These calculated values have been blurred a little, so none is exact

Q: What does approximate HSE06 give for Ga on Si's site next to Sb on Si's site in diamond cubic Si [Fd-3m]?
A: The binding energy (positive if they attract) (Ga_Si(-1) + Sb_Si(+1) → Ga_Si–Sb_Si(0)) is 0.95 eV.

Task: estimate the approximate HSE06 result for the sulfur-tungsten pair (S_O–W_Hf) in baddeleyite-type hafnium oxide (remark: S_O–W_Hf(+6) may not be converged; the host may rearrange around S_O–W_Hf(+6); a level of S_O–W_Hf may be missing).
Answer: binding energy (positive if they attract) (S_O(+4) + W_Hf(+2) → S_O–W_Hf(+6)) -1.55 eV

Q: What does approximate HSE06 give for the aluminum-zirconium pair (Al_Si–Zr_Si) in quartz (silica) [P3221] (remark: the host may rearrange around Al_Si–Zr_Si(+1))?
A: The binding energy (positive if they attract) (Al_Si(+1) + Zr_Si(0) → Al_Si–Zr_Si(+1)) is 0.5 eV.

Task: estimate the approximate HSE06 result for C on O's site next to C on O's site in β-Ga2O3 [C2/m] (remark: the host may rearrange around C_O(+2)).
Answer: binding energy (positive if they attract) (C_O(0) + C_O(+2) → C_O–C_O(+2)) 3.47 eV

Q: What does approximate HSE06 give for the niobium-vacancy pair (Nb_Zr–V_O) in monoclinic zirconia [P21/c]?
A: The binding energy (positive if they attract) (Nb_Zr(+1) + v_O(+1) → Nb_Zr–v_O(+2)) is 0.48 eV.

Task: estimate the approximate HSE06 result for the magnesium-vacancy pair (Mg_Al–V_Al) in rhombohedral perovskite lanthanum aluminate (remark: the host may rearrange around v_Al(-1)).
Answer: binding energy (positive if they attract) (Mg_Al(-1) + v_Al(-1) → Mg_Al–v_Al(-2)) 0.28 eV

Q: What does approximate HSE06 give for the aluminum-chlorine pair (Al_Si–Cl_C) in 4H-silicon carbide?
A: The binding energy (positive if they attract) (Al_Si(-1) + Cl_C(+1) → Al_Si–Cl_C(0)) is 1.42 eV.

Task: estimate the approximate HSE06 result for the lanthanum-vacancy pair (La_Hf–V_O) in ordered Hf0.5Zr0.5O2 [Pc] (an ordered alloy).
Answer: binding energy (positive if they attract) (La_Hf(-1) + v_O(-1) → La_Hf–v_O(-2)) 0.26 eV

Q: What does approximate HSE06 give for C on N's site next to Mg on Al's site in wurtzite AlN [P63mc] (remark: C_N–Mg_Al(+5) can rearrange into a lower defect; C_N–Mg_Al(+5) may not be converged; C_N(+5) may not be converged)?
A: The binding energy (positive if they attract) (C_N(+5) + Mg_Al(0) → C_N–Mg_Al(+5)) is 3.3 eV.

Task: estimate the approximate HSE06 result for the carbon-tungsten pair (C_O–W_In) in bixbyite indium oxide (remark: a level of C_O–W_In may be missing).
Answer: binding energy (positive if they attract) (C_O(+2) + W_In(+3) + 4 e⁻ → C_O–W_In(+1)) 2.51 eV

Task: estimate the approximate HSE06 result for Si on Ga's site next to Sn on Ga's site in zinc-blende GaAs [F-43m].
Answer: binding energy (positive if they attract) (between neutral defects) -0.01 eV

Task: estimate the approximate HSE06 result for C on Ga's site next to C on N's site in wurtzite GaN [P63mc].
Answer: binding energy (positive if they attract) (between neutral defects) 3.88 eV